At the ML-r²SCAN level, Co3Nb4Ti4 (space group C2/m, no. 12) shows a plasma energy ħω_p of 2.76 eV.
According to ML-r²SCAN, the ZrAg/H-terminated diamond(111) contact has an energy per unit interface area of 0.15 J/m².